Surrogate-model predictions

CuZn(110) on Y2O3(110) (bixbyite structure) | estimated r2SCAN+rVV10 (remark: this method failed a lab check: a work of adhesion's change between two substrates) | ideal work of separation 1.07 J/m2
cubic ScB12(110)/hexagonal Ti2GaN(10-10) interface | estimated r2SCAN+rVV10 | ideal work of separation 2.63 J/m2
cubic KMgF3(100)/orthorhombic KNbO3(100) interface | estimated r2SCAN+rVV10 | ideal work of separation 0.84 J/m2
monoclinic Ba2TiO4(001)/orthorhombic CuSbS2(001) interface | estimated r2SCAN+rVV10 | ideal work of separation 0.82 J/m2
cubic Ir2P(100)/cubic Au(111) interface | estimated r2SCAN+rVV10 | ideal work of separation 3.14 J/m2
cubic ScNi2(100)/cubic HfC(100) interface | estimated r2SCAN+rVV10 | ideal work of separation 3.56 J/m2
Cmcm CaAg(001) on Pnma NiSi(001) | estimated r2SCAN+rVV10 | ideal work of separation 2.19 J/m2
tetragonal PdHg(110)/cubic Si(110) interface | estimated r2SCAN+rVV10 (remark: this method failed a lab check: work of separation) | ideal work of separation 2.18 J/m2
orthorhombic SiB3(100)/tetragonal CdSnAs2(100) interface | estimated r2SCAN+rVV10 | ideal work of separation 2.03 J/m2
R-3m MoB2(01-12) on Pm-3m NdCd(110) | estimated r2SCAN+rVV10 | ideal work of separation 2.78 J/m2
orthorhombic Zn2SnO4(011) [spinel (111)]/6H SiC(0001)B interface | estimated r2SCAN+rVV10 | ideal work of separation 3.67 J/m2
cubic LaMg3(110)/W(110) (Im-3m) interface | estimated r2SCAN+rVV10 | ideal work of separation 3.03 J/m2